# Properties predicted by machine learning

We ran ML-r²SCAN on a BaSi<sub>3</sub> gate on amorphous HfSiO<sub>4</sub> (remark: a learned potential made the glass) and found that its unrelaxed W<sub>sep</sub> is 1.32 J m-2.
When Hf<sub>2</sub>Zr<sub>4</sub>Ga<sub>3</sub>C<sub>3</sub> in C2/c is calculated with ML-r²SCAN, the plasma frequency is 3.17 eV.
We ran ML-r²SCAN+rVV10 with HSE06 band edges on I41/amd CaCrO4(110) on Pna21 MnGeN2(120) and found that its valence-band offset (CaCrO<sub>4</sub> minus MnGeN<sub>2</sub>) is -2.42 eV.
When C<sub>21</sub>H<sub>16</sub>ClNO in P-1 is calculated with ML-r²SCAN+rVV10, the m<sub>h</sub> is 9.1 m_0.